Mg2OsO4(TeO3) in P2_1, No. 4 by ML-r2SCAN → maximum harvesting FOM (e31,f)²/(ε_0ε_r) 3.1 GPa
ZnCrTi(PO4)3 in R3c, No. 161 by ML-r2SCAN+U and HSE06 → maximum harvesting FOM (e31,f)²/(ε_0ε_r) 0.1 GPa
Ag3Cu3P2Se8 in Cm, No. 8 by ML-r2SCAN → maximum harvesting FOM (e31,f)²/(ε_0ε_r) 0.4 GPa
LaBiV2O8 in I-4m2, No. 119 by ML-r2SCAN → maximum harvesting FOM (e31,f)²/(ε_0ε_r) 6.0 GPa
Sn2OSe in Cm by ML-r2SCAN+rVV10 and r2SCAN → maximum harvesting FOM (e31,f)²/(ε_0ε_r) 3.5 GPa
AgInGeSe4 in I-4 by ML-r2SCAN+rVV10 and r2SCAN → maximum harvesting FOM (e31,f)²/(ε_0ε_r) 0.6 GPa
ZnGaAlTe3Se in P1, No. 1 by ML-r2SCAN+rVV10 and r2SCAN → maximum harvesting FOM (e31,f)²/(ε_0ε_r) 0.1 GPa
NaI in P6_3mc, No. 186 by ML-r2SCAN+rVV10 and r2SCAN → maximum harvesting FOM (e31,f)²/(ε_0ε_r) 2.3 GPa
BAl(PO4)2 in C2, No. 5 by ML-r2SCAN → maximum harvesting FOM (e31,f)²/(ε_0ε_r) 1.4 GPa
Bi3InS6 in R3m, No. 160 by ML-r2SCAN+rVV10 and r2SCAN → maximum harvesting FOM (e31,f)²/(ε_0ε_r) 7.4 GPa
ZnGa2Te3S in P1, No. 1 by ML-r2SCAN+rVV10 and r2SCAN → maximum harvesting FOM (e31,f)²/(ε_0ε_r) 0.1 GPa
FeAl2TeS3 in Cm by ML-r2SCAN+U and HSE06 → maximum harvesting FOM (e31,f)²/(ε_0ε_r) 0.7 GPa